Estimates, from a fitted model

Columns: ML-estimated elastic constant C11 [gigapascals]; ML-estimated room-temperature thermal conductivity [W/(m K)]; ML-estimated bulk modulus [GPa]; ML-estimated volume per atom [Å^3]
Zn2FeCl7: 37.9 1.7 21 24.5
MnCuNi: 164 41 120 12.46
Al0.6Pt3.4: 326 28 260 14.78
Sr3As6O6N8: 136 3.6 63 14.47
Ge0.9O0.1: 110 5.1 62 20.8
Mg0.96B0.04O2H2: 147 13 40 8.25
K0.15Rb1.85Mg2W3O12: 110 1.6 50 16.11
Fe0.9Mn0.1: 206 36 140 12.03